CdCu₂SiTeSe₃ (No. 8), Sᵢ, at the allowed chemical potentials that minimize its formation energy by ML-r2SCAN with HSE06 band edges (remark: further charges may be stable) -> formation energy (EF = Eg/2) 2.31 eV